Neural-network predictions for real and hypothetical materials (not first-principles results)

IrSnSe (P21/c, #14), temperature: 300 by ML-r²SCAN+rVV10 → lattice contribution to the thermal conductivity at 300 K (directional average, single isotope per element, r2SCAN + BTE) 15.9 W/mK
LiBaAlTe3 (Cmcm, #63), 300 K by ML-r²SCAN+rVV10 → lattice thermal conductivity κ_pure of isotopically pure material 1.12 W/mK